Surrogate-model predictions

hexagonal La2O3 [P-3m1], complex of a C_La substitution and a F interstitial by estimated HSE06 -> binding energy (positive if they attract) (C_La(-3) + F_i(-1) → C_La–F_i(-4)) 0.33 eV
crystalline InGaZnO4, with Ga and Zn ordered in rows, Fe substituting for Zn paired with a Re atom occupying a Zn site by ML-HSE06 -> binding energy of the complex formed via Fe_Zn(+1) + Re_Zn(+3) → Fe_Zn–Re_Zn(+4) -0.83 eV
α-quartz GeO2 [P3121], substitutional calcium on the germanium sublattice next to a gallium atom occupying a germanium site by ML-HSE06 -> complex binding energy for total charge 0 1.6 eV
cubic diamond (C), Ga at a site normally held by C directly beside one C atom in an interstitial position by surrogate HSE06 -> binding energy for Ga_C(-1) + C_i(0) → Ga_C–C_i(-1) 1.52 eV
rock-salt MgO, Ge on Mg's site next to Na on Mg's site by ML-estimated HSE06 -> charge-conserving binding energy for Ge_Mg(-2) + Na_Mg(-1) → Ge_Mg–Na_Mg(-3) -0.72 eV
2H-WSe2 [P63/mmc], interstitial F atom directly beside Na occupying one W site by estimated HSE06 -> pair binding energy (Na_W(-1) + F_i(-1) → Na_W–F_i(-2)) 0.62 eV
3C-GaP, C_P substitutional defect as a nearest neighbour of the Li_i defect by surrogate HSE06 -> pair binding energy (C_P(-1) + Li_i(+1) → C_P–Li_i(0)) 0.48 eV
hexagonal BN, nearest-neighbor pair of a K atom at an interstitial site and C on the B site by surrogate HSE06 -> complex binding energy for total charge +2 -1.09 eV